Compound & Space group & Case & Theory & Remark & Result \\
\hline
V2Pd8Au & C2/m & neutral Au vacancy, Au-rich & ML-r2SCAN & - & energy of formation 1.39 eV \\
AgCs$_6$I$_5$ & Pccm & - & ML-r2SCAN+rVV10 & - & hole mass 5.0 m0 \\
film of crystalline V$_3$Zr on a-ZrO$_2$ & - & - & ML-r2SCAN & a learned potential made the glass & unrelaxed interfacial separation energy per unit area 4.31 J/m² \\
As$_{16}$Cd$_4$CoGe$_4$In$_7$ & I$\bar{4}$ & - & ML-r2SCAN+rVV10 & - & K$_0$ 63 GPa \\
film of Mg$_3$Ti on a-ZrO$_2$, with 4.5 O/nm² at the interface & - & - & ML-r2SCAN & a learned potential made the glass & unrelaxed interfacial separation energy per unit area 3.31 J/m² \\
Ac$_2$CdHfSe$_6$ & C2 & - & ML-r2SCAN+rVV10 & - & estimated energy gap 1.40 eV \\
Co$_3$InS$_2$Sn (01$\bar{1}$5) surface & R$\bar{3}$m & from the bulk band edges & ML-r2SCAN & - & ionization potential 4.72 eV \\
glassy 64SiO$_2$-18TiO$_2$-12MgO-6PbO (mol%) & - & - & ML-r2SCAN & a learned potential made the glass & zero-frequency dielectric constant 7.01 \\
Pd (001)/rutile-structured IrO$_2$ (101) & - & - & ML-r2SCAN+rVV10 & this method failed a lab check & ideal work of separation (W$_{sep}$) 2.49 J/m² \\
SiO$_2$ (100) (I$\bar{4}$2d) on top of Sr$_4$P$_2$O (001) (I4/mmm) & - & - & ML-r2SCAN+rVV10 with HSE06 band edges & - & valence band offset ΔE$_v$ (positive if lower in Sr$_4$P$_2$O) -4.98 eV \\
glassy 46SiO$_2$-28SrO-26MgO (mol%) & - & - & ML-r2SCAN+rVV10 & a learned potential made the glass & ρ 3.28 g cm⁻³ \\
B$_{12}$Cu$_3$Nb$_2$Ta & Pmn2$_1$ & - & ML-r2SCAN & - & intrinsic resistivity at 300 K 20.4 micro-ohm cm \\
Fm-3m Th(110) on F-43m SiC(110) & - & - & ML-r2SCAN+rVV10 with HSE06 band edges & this method failed a lab check & Schottky barrier Φ$_n$ 0.60 eV \\
Pm-3m MgAu(110) on Fm-3m NaCl(100), fit 2 & - & - & ML-r2SCAN+rVV10 with HSE06 band edges & this method failed a lab check & Schottky barrier Φ$_n$ 2.29 eV \\
AgF$_{48}$Sb$_7$Te$_{16}$ & P1 & - & ML-r2SCAN+rVV10 & - & hole mass 5.8 m0 \\
C$_{12}$H$_{16}$N$_6$O$_6$ & P2$_1$/c & - & ML-r2SCAN+rVV10 & - & estimated energy gap 2.92 eV \\